melt-quenched amorphous Ga–Ge–As–Se (13 at.% Ga, 17 at.% Ge, 12 at.% As and 58 at.% Se) by ML-DFT-HSE06 (remark: a learned potential made the glass) -> estimated electronic band gap ignoring tail states 2.18 eV
La$_{2}$V$_{2}$Ga in Immm by ML-DFT-r2SCAN -> plasma frequency 2.21 eV
interface between CoSb and amorphous HfO$_{2}$, with 2 interfacial O atoms per nm² by ML-DFT-r2SCAN (remark: a learned potential made the glass; this method failed a lab check) -> effective workfunction Φ$_{eff}$ 5.07 eV
GeCoF5 in C2/c by ML-DFT-HSE06 -> estimated energy gap 3.69 eV
junction between InP$_{0.0625}$As$_{0.9375}$ and AlSb$_{0.875}$P$_{0.125}$, (001) orientation, at the in-plane lattice constant of InAs by ML-HSE06+SOC (remark: this method failed a lab check) -> CBM of the second layer relative to the first layer 1.24 eV
TlU2Se6 in Immm, (010) surface by ML-r²SCAN+rVV10 -> vacuum work function 4.55 eV
NiCo$_{2}$SiO$_{4}$ in Cm, neutral missing oxygen atom (v$_\text{O}$), O-rich by ML-r²SCAN+U -> formation enthalpy 4.55 eV
Sr4ZrN4 in P-1, (01-1) surface by ML-DFT-r2SCAN -> IP 1.96 eV
P-3m1 Mg3Sb2(0001) on P4/nmm LaSF(001) by ML-r²SCAN+rVV10 with HSE06 band edges -> VBM of the film relative to the substrate 2.70 eV
octalithium plumbate in R$\bar{3}$, nitrogen at the oxygen position (N$_\text{O}$) by ML-DFT-HSE06 (remark: further charges may be stable) -> trap level E$_{t}$ − E$_{v}$ (0/-) 2.35 eV
film of RbYS$_{2}$(11$\bar{2}$0) (R$\bar{3}$m) on CeO$_{2}$(110) (Fm$\bar{3}$m) by ML-r²SCAN+rVV10 with HSE06 band edges -> VBM of the film relative to the substrate 1.74 eV
CaTm$_{6}$Sc$_{2}$GeS$_{15}$ (010) in P$\bar{1}$, from the bulk band edges by ML-DFT-HSE06 (remark: 4f levels left out) -> IP 6.46 eV
AgScO$_{2}$(01$\bar{1}$2) (R$\bar{3}$m)/SiGe(110) (F$\bar{4}$3m) by ML-r²SCAN+rVV10 (remark: this method failed a lab check) -> work of interfacial separation 1.51 J m-2
1L ZrS$_{2}$ on a TiTe$_{2}$ electrode by ML-r²SCAN+rVV10 -> rigid work of separation 0.26 J m-2
strontium in P6$_{3}$/mmc, dilute solid solution of aluminum by ML-DFT-r2SCAN -> solution energy relative to the elemental solute 0.10 eV
TiWO$_{5}$ in P2$_{1}$ by ML-G0W0 with spin-orbit coupling -> estimated energy gap 3.45 eV